Values estimated by a neural network for real and hypothetical materials (not simulated directly)

## Sc4ZrN4 (space group I4/m), neutral Zr monovacancy, Zr-rich
ML-r2SCAN results
formation enthalpy: 3.49 eV

## Rb6Si2S7 (space group C2/c), neutral S monovacancy, S-rich
ML-r2SCAN results
formation enthalpy: 3.08 eV

## Mg2InAsP4 (space group Pmn2_1), neutral P monovacancy, P-rich
ML-r2SCAN results
formation enthalpy: 2.35 eV

## YTl3O6 (space group Ia-3), neutral Y monovacancy, Y-rich
ML-r2SCAN results
formation enthalpy: 13.01 eV